Estimated by a model fitted to DFT

estimated r2SCAN+rVV10 predicts that VB₂(101̄1) on Mo(110) has a work of separation of 4.6 J/m².

estimated r2SCAN+rVV10 predicts that CuAu₃(100) on Ru(101̄0) has a work of separation of 3.9 J/m².

estimated r2SCAN+rVV10 gives TaC(100) on RuO₂(101) a work of separation of 1.8 J/m².

estimated r2SCAN+rVV10 gives NiAs(101̄0) on Y₄C₅(010) a work of separation of 2.5 J/m².